# Values estimated by a neural network for materials that may not exist (not calculations)

When a film of TaN(100) [Fm-3m] on CaPtF<sub>6</sub>(01-12) [R-3] is calculated with ML-r2SCAN+rVV10 with HSE06 band edges (remark: this method failed a lab check), the electron Schottky barrier is 1.3 eV.
We ran ML-r2SCAN+rVV10 with HSE06 band edges on a film of Bi(0001) [R-3m] on Te(10-10) [P3<sub>1</sub>21] (remark: this method failed a lab check) and found that its electron Schottky barrier is 0.1 eV.
We ran ML-r2SCAN+rVV10 with HSE06 band edges on a film of TiN(100) [Fm-3m] on La<sub>4</sub>O<sub>4</sub>Se<sub>3</sub>(110) [Amm2] (remark: this method failed a lab check) and found that its electron Schottky barrier is 0.4 eV.
We ran ML-r2SCAN+rVV10 with HSE06 band edges on a film of IrO<sub>2</sub>(100) [P4<sub>2</sub>/mnm] on CsPbCl<sub>3</sub>(110) [Pm-3m] (remark: this method failed a lab check) and found that its electron Schottky barrier is 1.2 eV.